CaBa$_2$F$_6$ in #71, at T = 300 K / ML-r2SCAN meta-GGA / lattice thermal conductivity κ$_l$ in the c direction 2.71 W/m-K
Bi$_4$CdP$_4$S in #12, at T = 300 K / ML-r2SCAN+rVV10 / lattice thermal conductivity κ$_l$ in the c direction 0.86 W/m-K
Pb2FeNbO6 in P63/mmc, at 300 K / ML-r2SCAN+U / lattice thermal conductivity κ$_l$ in the c direction 1.56 W/m-K
ordered Cd$_{0.5}$Hg$_{0.5}$S in #115, at T = 300 K / ML-r2SCAN meta-GGA / lattice thermal conductivity κ$_l$ in the c direction 0.80 W/m-K
CaP2O6 in P21/c, at 300 K / ML-r2SCAN meta-GGA / lattice thermal conductivity κ$_l$ in the c direction 1.86 W/m-K
SnGa$_2$MgO$_6$ in #15, at T = 300 K / ML-r2SCAN meta-GGA / lattice thermal conductivity κ$_l$ in the c direction 13.1 W/m-K
Ca5Se4Te in Immm, at 300 K / ML-r2SCAN+rVV10 / lattice thermal conductivity κ$_l$ in the c direction 7.2 W/m-K
InY$_2$AsS$_7$ in #74, at T = 300 K / ML-r2SCAN meta-GGA / lattice thermal conductivity κ$_l$ in the c direction 1.52 W/m-K
Sn$_2$Mg$_2$BaO$_7$ in #139, at T = 300 K / ML-r2SCAN+U / lattice thermal conductivity κ$_l$ in the c direction 3.9 W/m-K
CdMg$_{12}$Na$_2$Te$_{10}$S$_4$ in #2, at T = 300 K / ML-r2SCAN+rVV10 / lattice thermal conductivity κ$_l$ in the c direction 1.11 W/m-K
CdRb$_2$P$_2$O$_7$ in #15, at T = 300 K / ML-r2SCAN meta-GGA / lattice thermal conductivity κ$_l$ in the c direction 1.14 W/m-K
Sc2SiO5 in Pnnm, at 300 K / ML-r2SCAN meta-GGA / lattice thermal conductivity κ$_l$ in the c direction 7.8 W/m-K
Ba$_2$SbH in #129, at T = 300 K / ML-r2SCAN+rVV10 / lattice thermal conductivity κ$_l$ in the c direction 1.88 W/m-K
In$_3$AsSe$_3$ in #8, at T = 300 K / ML-r2SCAN+rVV10 / lattice thermal conductivity κ$_l$ in the c direction 1.70 W/m-K
VK$_2$Ba$_3$O$_9$ in #164, at T = 300 K / ML-r2SCAN+U / lattice thermal conductivity κ$_l$ in the c direction 1.14 W/m-K
scandium bromide in #148, at T = 300 K / ML-r2SCAN+U+rVV10 / lattice thermal conductivity κ$_l$ in the c direction 0.64 W/m-K
Cd$_3$Sr$_7$Ge$_3$O$_{13}$ in #1, at T = 300 K / ML-r2SCAN meta-GGA / lattice thermal conductivity κ$_l$ in the c direction 1.73 W/m-K
ScInSO4F2 in Pnna, at 300 K / ML-r2SCAN meta-GGA / lattice thermal conductivity κ$_l$ in the c direction 0.83 W/m-K
CrBe$_2$CuO$_4$ in #164, at T = 300 K / ML-r2SCAN+U / lattice thermal conductivity κ$_l$ in the c direction 71 W/m-K
Al2GeO5 in Pnma, at 300 K / ML-r2SCAN meta-GGA / lattice thermal conductivity κ$_l$ in the c direction 10.7 W/m-K
SrK$_2$As$_2$O$_7$ in #1, at T = 300 K / ML-r2SCAN meta-GGA / lattice thermal conductivity κ$_l$ in the c direction 0.77 W/m-K
calcium pyroarsenate in #2, at T = 300 K / ML-r2SCAN meta-GGA / lattice thermal conductivity κ$_l$ in the c direction 1.80 W/m-K
Ce$_2$Si$_2$S$_7$ in #2, at T = 300 K / ML-r2SCAN+rVV10 / lattice thermal conductivity κ$_l$ in the c direction 1.52 W/m-K
Ba$_3$Si$_6$O$_9$N$_4$ in #143, at T = 300 K / ML-r2SCAN meta-GGA / lattice thermal conductivity κ$_l$ in the c direction 2.79 W/m-K